A fitted model's guesses

| Compound | Symmetry | Method | Density ρ [g cm⁻³] |
|---|---|---|---|
| tetragonal Mn3RePdRuPt12 | P-4m2 | ML-r²SCAN | 17.7 |